Surrogate-model predictions

Task: estimate the ML-r2SCAN+rVV10 result for ZnTiO3 (10−14) covered by Al (111) (remark: this method failed a lab check: a work of adhesion's change between two substrates).
Answer: work of separation 1.27 J m⁻²

Q: What does ML-r2SCAN+rVV10 give for MoGe2 (001) [Pnma] on a ZrMo2 (111) [Fd-3m] substrate?
A: The work of separation is 4.16 J m⁻².

Task: estimate the ML-r2SCAN+rVV10 result for FePt (100) [P4/mmm] on a Cu (100) [Fm-3m] substrate.
Answer: work of separation 3.34 J m⁻²

Q: What does ML-r2SCAN+rVV10 give for Ca4Bi2O (001) [I4/mmm] on a Ba3GeO (010) [Pnma] substrate?
A: The work of separation is 0.65 J m⁻².

Task: estimate the ML-r2SCAN+rVV10 result for Zr5Te4 (110) [I4/m] on a BaHCl (001) [P4/nmm] substrate (remark: this method failed a lab check: work of separation).
Answer: work of separation 0.33 J m⁻²

Q: What does ML-r2SCAN+rVV10 give for Sb (01-15) [R-3m] on a LaCuOS (001) [P4/nmm] substrate (remark: this method failed a lab check: work of separation)?
A: The work of separation is 0.91 J m⁻².

Task: estimate the ML-r2SCAN+rVV10 result for Fd-3m LiGa(111) on R3m MoS2(0001) (remark: this method failed a lab check: work of separation).
Answer: work of separation 0.52 J m⁻²

Q: What does ML-r2SCAN+rVV10 give for FeB (110) [Pnma] on a ThP (100) [Fm-3m] substrate?
A: The work of separation is 2.07 J m⁻².

Task: estimate the ML-r2SCAN+rVV10 result for Pt2Ge (11-21) [P-62m] on a CuSe2 (010) [Pnnm] substrate.
Answer: work of separation 1.28 J m⁻²

Q: What does ML-r2SCAN+rVV10 give for Bi4Se3 (0001) [R-3m] on a FeRh (110) [Pm-3m] substrate?
A: The work of separation is 1.85 J m⁻².

Q: What does ML-r2SCAN+rVV10 give for Ti3Se4 (10-10) [P6_3/m] on a V3Ge (100) [Pm-3n] substrate?
A: The work of separation is 2.43 J m⁻².

Q: What does ML-r2SCAN+rVV10 give for BaSrTi2O6 (100) [I4mm] [perovskite (110)] on a BaSiN2 (010) [Cmce] substrate?
A: The work of separation is 0.8 J m⁻².

Q: What does ML-r2SCAN+rVV10 give for Cmcm BaPd(010) on P6/mmm ScB2(0001)?
A: The work of separation is 2.04 J m⁻².

Q: What does ML-r2SCAN+rVV10 give for Im-3m Mo(111) on Fm-3m NbN(100)?
A: The work of separation is 3.11 J m⁻².

Q: What does ML-r2SCAN+rVV10 give for FeAl6 (111) [Cmcm] on a Ni3Si (100) [Pm-3m] substrate?
A: The work of separation is 4.81 J m⁻².

Task: estimate the ML-r2SCAN+rVV10 result for MgSb2O6 (100) [P4_2/mnm] on a CaO (100) [Fm-3m] substrate.
Answer: work of separation 0.66 J m⁻²

Task: estimate the ML-r2SCAN+rVV10 result for Ta3Al2C (100) [P4_132] on a MoSi2 (001) [I4/mmm] substrate.
Answer: work of separation 4.15 J m⁻²

Task: estimate the ML-r2SCAN+rVV10 result for Ti-terminated Ti2SC (0001) covered by Be (0001) (remark: this method has passed no lab check, and failed one on pairs that react).
Answer: work of separation 4.11 J m⁻²

Q: What does ML-r2SCAN+rVV10 give for Cmmm Nb5B6(010) on I4/mcm KInTe2(211) (remark: this method failed a lab check: work of separation)?
A: The work of separation is 2.19 J m⁻².

Task: estimate the ML-r2SCAN+rVV10 result for MnAl (001) [P4/mmm] on an Ag3PO4 (100) [P-43n] substrate (remark: this method failed a lab check: work of separation).
Answer: work of separation 2.84 J m⁻²

Task: estimate the ML-r2SCAN+rVV10 result for MgO (110) covered by Au (001) (remark: this method failed a lab check: a work of adhesion's change between two substrates).
Answer: work of separation 1.38 J m⁻²

Q: What does ML-r2SCAN+rVV10 give for BeO (11-20) [P6_3mc] on an Y6WO12 (10-11) [R-3] substrate?
A: The work of separation is 1.5 J m⁻².

Q: What does ML-r2SCAN+rVV10 give for ZnF2 (110) [P4_2/mnm] on a Mg2Ge (110) [Fm-3m] substrate?
A: The work of separation is 1.54 J m⁻².

Task: estimate the ML-r2SCAN+rVV10 result for Cmc21 Sr2Nb2O7(010) on R-3m RbHoS2(10-14).
Answer: work of separation 0.73 J m⁻²

Q: What does ML-r2SCAN+rVV10 give for Pm-3m YbHg(110) on P-43m Cu3VS4(110) (remark: this method failed a lab check: work of separation)?
A: The work of separation is 1.77 J m⁻².

Q: What does ML-r2SCAN+rVV10 give for Ba4Sb2O (001) [I4/mmm] on a MgCl2 (0001) [P-3m1] substrate?
A: The work of separation is 0.18 J m⁻².

Q: What does ML-r2SCAN+rVV10 give for TaB (111) covered by Au (001) (remark: this method has passed no lab check, and failed one on pairs that react)?
A: The work of separation is 3.3 J m⁻².

Q: What does ML-r2SCAN+rVV10 give for ZrNi3 (10-10) [P6_3/mmc] on a WTe2 (001) [Pmn2_1] substrate?
A: The work of separation is 1.43 J m⁻².

Task: estimate the ML-r2SCAN+rVV10 result for Ir (100) [Fm-3m] on a CsPbBr3 (010) [Pnma] substrate (remark: this method failed a lab check: work of separation).
Answer: work of separation 1.25 J m⁻²